Approximate values from a learned model (not first-principles results):

AgCaGa₂ (130) in Cmcm | ML-RPBE | ΔE_ads(CO) at the RPBE level -0.5 eV
Cs2NaLaCl6 in Fm-3m | ML-r2SCAN+rVV10 | hole effective mass 2.7 m_e
Zn2Te3O8 in C2/c, Te on Zn's site, in the growth that favours it most | ML-r2SCAN with HSE06 band edges (remark: further charges may be stable) | ΔH_f (E_F = E_VBM + E_g/2) 1.7 eV
Au₂MnPd₉ in P4/mmm | ML-r2SCAN | bulk modulus B 174 GPa
Eu₂F₇Rb in Cmmm | ML-r2SCAN | CBM effective mass 28 m_e
Cu(001) on Ca-ended CaZrO3(010) (orthorhombic perovskite structure) | ML-r2SCAN+rVV10 with HSE06 band edges | Schottky barrier to the conduction band 2.0 eV
C₂N₃Ti₈ in R-3m, C vacancy (v_C) diffusion, path: the easiest | ML-r2SCAN on a learned potential's paths | migration barrier 3.5 eV
ClKMn₃Na₂O₁₄P₄ in C2/c | ML-r2SCAN+U | E_form -2.5 eV per atom
ordered SrMg₀.₅Zn₁.₅Si₂ in P-4m2 | ML-r2SCAN | E_form -0.3 eV per atom
VTe4Pd2Se4 in F222 | ML-r2SCAN+rVV10 | E_form -0.3 eV per atom
bilayer Mg₂Al₂S₅ | ML-r2SCAN+rVV10 (remark: this method failed a lab check) | work of separation 0.25 J m⁻²
KSrBiHfO6 in F-43m, (331) surface | ML-r2SCAN+rVV10 | VBM depth below vacuum 5.4 eV
Au₅BaGa₃ in Cmcm, neutral missing Ga atom (VGa), gallium chemical potential at its upper limit | ML-r2SCAN | formation enthalpy 0.9 eV
CuHgO₅S in C2/c, missing S atom (VS) | ML-HSE06 (remark: further charges may be stable) | acceptor level (0/−1) above E_v 1.6 eV
InMg₂N₄V in I-42m | ML-r2SCAN+rVV10 | bulk modulus B 150 GPa
ordered GdTa₀.₄Nb₀.₆SiN₄ in Cmmm, temperature: 300 K | ML-r2SCAN | isotopically pure lattice thermal conductivity 5 W/(m·K)
a-ZrO₂/MoOs interface | ML-r2SCAN (remark: a learned potential made the glass) | unrelaxed work of separation 3.0 J m⁻²
Ba3InTeIrO9 in P63mc | ML-r2SCAN and HSE06 | optical permittivity ε_opt 4.4
melt-quenched amorphous (SiO₂)₀.₅₈₂(Ga₂O₃)₀.₂₁₂(MgO)₀.₂₀₆ | ML-r2SCAN+rVV10 (remark: a learned potential made the glass) | E 82 GPa
Pm-3m KHgF3(100) on P-421m AgYTe2(100) | ML-r2SCAN+rVV10 (remark: this method failed a lab check) | work of separation 1.8 J m⁻²
VTe₂–1L-SnO interface | ML-r2SCAN+rVV10 | unrelaxed work of separation W_sep 0.2 J m⁻²
Sr₀.₅Ba₀.₅HfO₃/SrTi₀.₅Sn₀.₅O₃ interface (substrate: Ba₀.₅Pb₀.₅TiO₃(001)) | an ML model of a dielectric-dependent hybrid + spin-orbit coupling (remark: this method failed a lab check) | conduction-band edge of the second layer above that of the first layer -0.6 eV
N₂OU₃ in Immm | ML-PBEsol | bulk resistivity at room temperature 35 μΩ·cm
C₄NbSc₃ in Pm-3m | ML-PBEsol | modulus of rigidity (G) 133 GPa
Ru in P6₃/mmc, Se at infinite dilution | ML-r2SCAN | solution enthalpy referenced to the pure solute element 1.9 eV
IrSn₃ in I-42m | ML-r2SCAN | ħω_p 3.0 eV
In0.375Al0.625P/Al0.25Ga0.75As0.5625Sb0.4375 on GaAs(001) | ML-HSE06 + spin-orbit coupling (remark: this method failed a lab check) | valence-band edge of the first layer above that of the second layer -1.3 eV
BiLaMgO₆Sr (112) in P-1 | ML-r2SCAN+rVV10 | E_surf 1.4 J m⁻²
Ir₁₈Ti₅Zr₇ in Imma | ML-r2SCAN | E_form -0.9 eV per atom
melt-quenched amorphous Ag₂₇Zn₁₇S₅₆ (at.%) | ML-r2SCAN with HSE06's shift (remark: a learned potential made the glass; this method failed a lab check) | predicted Tauc optical gap 1.6 eV
Nb₂Se(001)/InF₃(0001) interface | ML-r2SCAN+rVV10 with HSE06 band edges (remark: this method failed a lab check) | Schottky barrier to the conduction band 0.3 eV
FeIr in Fd-3m | ML-r2SCAN, quasi-harmonic to first order | mean linear thermal expansion coefficient at 300 K from r2SCAN 8 ppm/K